| crystal | space group | theory | G [GPa] |
|---|---|---|---|
| CaRu(SeO₃)₂ | C2/c | ML-r2SCAN | 30.1 |